These calculated values have been blurred a little, so none is exact.

Within approximate hybrid DFT (HSE06), the binding energy (positive if they attract) (between neutral defects) for aluminum replacing silicon paired with aluminum replacing silicon in 3C-SiC (No. 216) (remark: Al_Si(0) may not be converged) comes to about -0.34 eV.
The approximate hybrid DFT (HSE06) number for the binding energy (positive if they attract) (between neutral defects) of calcium replacing yttrium paired with silicon replacing yttrium in cubic Y2O3 is 4.5 eV.
The table lists the approximate hybrid DFT (HSE06) binding energy (positive if they attract) (between neutral defects) for boron replacing gallium paired with tellurium replacing arsenic in GaAs as about -0.38 eV.
This section concerns sulfur replacing carbon paired with interstitial carbon in 4H-SiC (remark: S_C–C_i(0) has rearranged away from the named sites), whose binding energy (positive if they attract) (between neutral defects) in approximate hybrid DFT (HSE06) is 2.85 eV.
